HfZr5C6 (C2/m) was studied in ML-r2SCAN, where its estimated band gap with SOC equals 0.00 eV. HoV2O6(IO3) (Pbcm) was studied in ML-HSE06 (remark: 4f levels left out), where its estimated band gap with SOC equals 3.84 eV. Within ML-r2SCAN, Sr2LaMn4Al2Ag10Au5 (P2/m) is found to have an estimated band gap with SOC of 0.00 eV. Within ML-r2SCAN, Fr2MgF4 (I4/mmm) is found to have an estimated band gap with SOC of 6.34 eV. Within ML-r2SCAN, Mg3Sc7O13I (F-43c) is found to have an estimated band gap with SOC of 3.81 eV. Pb3As2Te2Se4 (R-3m) was studied in ML-r2SCAN+rVV10, where its estimated band gap with SOC equals 0.13 eV. Ca2MgAu2 (C2/c) was studied in ML-r2SCAN, where its estimated band gap with SOC equals 0.00 eV. Within ML-HSE06, NaTlVCd3S6 (P2_1/c) is found to have an estimated band gap with SOC of 1.57 eV. Within ML-GW (G₀W₀@HSE06), BaYCuGaO5 (P4mm) is found to have an estimated band gap with SOC of 3.04 eV. Within ML-r2SCAN, ZrRuPdGa (I-4m2) is found to have an estimated band gap with SOC of 0.00 eV. AsH4Br (P4/nmm) was studied in ML-HSE06, where its estimated band gap with SOC equals 4.75 eV. La3Co3Bi (P6_3/m) was studied in ML-r2SCAN, where its estimated band gap with SOC equals 0.00 eV. CaMnCu2Sn2S8 (Pmma) was studied in ML-r2SCAN, where its estimated band gap with SOC equals 0.07 eV. Rb5AsSe4 (P1) was studied in ML-HSE06, where its estimated band gap with SOC equals 2.35 eV. Within ML-HSE06, CsRbAc5Sc5Te16 (P-1) is found to have an estimated band gap with SOC of 1.43 eV. Within ML-r2SCAN+rVV10, MgHf2N3 (Pnma) is found to have an estimated band gap with SOC of 0.00 eV.